Calculated results with some random noise added

crystal & symmetry & case & method & result \\
\hline
wurtzite AlN & P63mc & B on Al's site next to Zr on Al's site & approximate HSE06 & binding energy (positive if they attract) (between neutral defects) 0.55 eV \\
β-Si3N4 & P63/m & Mg on Si's site next to interstitial H & approximate HSE06 & binding energy (positive if they attract) (Mg_Si(-1) + H_i(+1) → Mg_Si–H_i(0)) 0.96 eV \\